Machine-learning estimates, not calculations

crystal, theory, remark, work of separation [J/m²]
P21/m ZrTe3(10-1) on I-42d CuInS2(110), ML-predicted r2SCAN+rVV10, this method failed a lab check: work of separation, 0.62
PdSb2(110)/HfRu(110) junction, ML-predicted r2SCAN+rVV10, -, 2.97